Surrogate-model predictions for real and hypothetical materials (not first-principles results):

When Al3Fe8Cu2Ni4Pd4 (#156) is calculated with ML-r2SCAN, the absolute spin polarisation at the Fermi level is 44 %.

When Ca3Ga2Ge2O10 (#161) is calculated with ML-r2SCAN, the largest squared electromechanical coupling coefficient for thickness vibration is 0.3 %.

When Li4Mn3VN5 (#15) is calculated with ML-r2SCAN, the total magnetic moment per atom is 0.00 μB per atom.

When K2Rh3Te6 (#12) is calculated with ML-r2SCAN, the reflectance (λ = 650 nm) is 41 %.

When non-crystalline C59H41 (ρ = 2.347 g/cm³) is calculated with ML-r²SCAN+rVV10 (remark: a learned potential made the glass), the average bond length is 1.49 Å.

When Sr3GaBi (#59) is calculated with ML-r2SCAN, the interband ε2 at 1 eV is 12.

We ran ML-r²SCAN+rVV10 on Y3SiTe2 (#15) and found that its reflectance (λ = 550 nm) is 34 %.

We ran ML-r2SCAN on D011 nickel trialuminide and found that its phonon free energy at 298 K is 13 meV per atom.